Learned estimates of DFT results for real and hypothetical materials:

Calculations on C1 Ge2 O8 Sn1 (No. 11) with ML-r²SCAN yield a static relative permittivity of 8.

Calculations on Fm-3m germanium telluride (100)/F-43m zinc telluride (110), lattice match 2 with ML-r2SCAN+rVV10 with HSE06 band edges yield a valence-band offset (GeTe minus ZnTe) of 0.8 eV.

With ML-r²SCAN, we obtain for the neodymium molybdenum nitride NdMoN$_3$ (No. 161) a clamped-ion dielectric permittivity ε(∞) of 12.

With ML-r²SCAN, we obtain for magnesium in aluminum at 900 K a free energy of grain boundary segregation of -0.3 eV.